Output of a DFT surrogate for possibly hypothetical materials.

Compound & Space group & Theory & Hole effective mass [mₑ] \\
\hline
TmSc$_{4}$TlB$_{2}$Se$_{6}$O$_{6}$ & No. 15 & ML-r²SCAN & 0.9 \\